According to ML-r2SCAN with HSE06 band edges, an Ag-on-Ba antisite defect (AgBa) in AgBaS3Y [P21/m] (remark: further charges may be stable) has an acceptor ionization energy (0/-) of 0.2 eV. At the ML-HSE06 level, a Sc atom occupying an Y lattice site (ScY) in O4PY [I41/amd] (remark: further charges may be stable) shows an acceptor ionization energy (0/-) of 6.4 eV.